Predictions of a model fitted to DFT for real and hypothetical materials (not first-principles results).

an ML model of an optimally tuned hybrid with spin-orbit coupling run on ordered MgZn₀.₅Cd₀.₅SnO₄ in #2 finished: predicted band gap = 4.16 eV
ML-DFT-HSE06 run on zinc cobalt nitride ZnCo₂N₂ in #12 finished: predicted band gap = 0.00 eV
ML-DFT-HSE06 run on beryllium manganese oxide Be₂MnO₃ in #33 finished: predicted band gap = 4.51 eV
ML-DFT-HSE06 run on cerium yttrium protactinium oxide CeYPaO₆ in #44 finished: predicted band gap = 3.44 eV
ML-DD-r2SCANH with spin-orbit coupling run on hypodiboric acid in #14 finished: predicted band gap = 9.23 eV
ML-DFT-HSE06 run on cesium rubidium selenide CsRbSe in #62 finished: predicted band gap = 3.01 eV
ML-DFT-HSE06 run on ZnNa₂GeTe₄ in #121 finished: predicted band gap = 0.64 eV
ML-DFT-HSE06 run on Rh₃Hf₃Rb₂Br₃N₃ in #47 finished: predicted band gap = 0.00 eV
ML-DD-r2SCANH with spin-orbit coupling run on magnesium zinc oxide Mg₅ZnO₆ in #12 finished: predicted band gap = 7.41 eV
ML-DFT-HSE06 run on K3TaNp2O9 in P-3m1 finished: predicted band gap = 2.73 eV
ML-DFT-HSE06 run on GePt₃S₈ in #23 finished: predicted band gap = 1.95 eV
ML-DFT-HSE06 run on Tb4Y6Te15 in C2/m (remark: 4f levels left out) finished: predicted band gap = 1.21 eV
ML-DFT-HSE06 run on barium hafnium niobium oxide BaHf₄Nb₆O₁₅ in #229 finished: predicted band gap = 0.51 eV
ML-DFT-HSE06 run on C₁₀H₆N₆O₃ in #2 finished: predicted band gap = 2.92 eV
ML-DFT-HSE06 run on Li-La-Pd-In compound LiLaPdIn in #216 finished: predicted band gap = 0.00 eV
ML-DFT-HSE06 run on magnesium selenide in #176 finished: predicted band gap = 3.65 eV
ML-DFT-HSE06 run on RbErHgCl6 in P312 (remark: 4f levels left out) finished: predicted band gap = 4.28 eV
ML-HSE06+D3 run on sodium magnesium sulfide Na₂Mg₂S₃ in #166 finished: predicted band gap = 3.93 eV
ML-DFT-HSE06 run on AgZnScF6 in P-1 finished: predicted band gap = 4.67 eV
ML-DD-RSH-CAM with spin-orbit coupling run on Zn₂LuO₄H in #8 finished: predicted band gap = 5.76 eV
ML-DD-RSH-CAM with spin-orbit coupling run on PoO2 in P42/mbc finished: predicted band gap = 2.54 eV
ML-DFT-HSE06 run on BiAgSr₆N₃ClF₆ in #4 finished: predicted band gap = 2.44 eV
ML-DFT-HSE06 run on Ag16Al7Nd8AsO32 in I-4 (remark: 4f levels left out) finished: predicted band gap = 1.42 eV
ML-DFT-HSE06 run on C₁₁H₈Cl₃O₇Re in #2 finished: predicted band gap = 2.80 eV
ML-DFT-HSE06 run on CsH₂In₃ in #92 finished: predicted band gap = 0.92 eV
ML-DFT-HSE06 run on Fe₂(H₄TeN₆)(H₆TeN₆)·2H₂O in #2 finished: predicted band gap = 2.59 eV
ML-DFT-HSE06 run on barium radium sulfide BaRaS₂ in #199 finished: predicted band gap = 3.36 eV
ML-DFT-HSE06 run on CsRbFe4Ag2Cl16 in Pnma finished: predicted band gap = 2.72 eV
ML-DFT-HSE06 run on sodium thallium gallium bromide NaTlGa₇Br₁₆ in #60 finished: predicted band gap = 3.33 eV
ML-DFT-HSE06 run on Bi₂TlBr₆Cl₂ in #2 finished: predicted band gap = 1.37 eV
ML-GW (G0W0 from r2SCAN) run on SrNd2O4 in Cmcm (remark: 4f levels left out) finished: predicted band gap = 4.85 eV
ML-DFT-HSE06 run on lanthanum iron silicide La₉Fe₁₀Si₁₂ in #69 finished: predicted band gap = 0.00 eV